Surrogate-model predictions

Calculations on diffusion of the Sn_C-V_C complex in 3C-silicon carbide (space group F-43m) (2- charge state) with surrogate DFT-r2SCAN yield a migration barrier of 4.91 eV.